Estimates, from a fitted model

For each compound: ML-estimated forbidden gap [eV]; ML-estimated Debye temperature θ_D [K]; ML-estimated linear thermal expansion coefficient [10⁻⁶/K]; ML-estimated formation enthalpy [eV/atom]; ML-estimated melting point [K]
Eu2CuGe2S6O | 1.96 262 10.7 -1.37 1260
Tl2DyP2S7 | 2.51 195 15.9 -0.84 1022
Zn2GeO2 | 1.52 343 11.7 -1.34 1301
BiOBr0.49I0.51 | 1.84 157 21.2 -1.09 904
RbCoZrO3 | 2.23 350 11.9 -2.50 1780
Cu0.94Zn0.06I2O6 | 2.48 243 19.7 -0.47 746
Pnma Ga2CoNiS6 | 1.24 308 11.8 -0.70 1199
Li2SiTeO6 | 5.12 588 13.4 -2.19 1303